Surrogate-model predictions

Calculations on monoclinic Lu2Si2O7 (110) on an orthorhombic P (010) substrate with ML-predicted r2SCAN+rVV10 yield a work of separation W_sep of 0.3 J/m2. With ML-predicted r2SCAN+rVV10, we obtain for Fm-3m Pd(100) on P-3m1 MgO2H2(0001) (remark: this method failed a lab check: work of separation) a work of separation W_sep of 0.6 J/m2. With ML-predicted r2SCAN+rVV10, we obtain for rhombohedral HgIn (11-20) on an orthorhombic CaCl2 (110) substrate (remark: this method failed a lab check: work of separation) a work of separation W_sep of 0.33 J/m2. Calculations on cubic TbZn (110) on a trigonal SiO2 (10-11) substrate with ML-predicted r2SCAN+rVV10 (remark: this method failed a lab check: work of separation) yield a work of separation W_sep of 2.82 J/m2.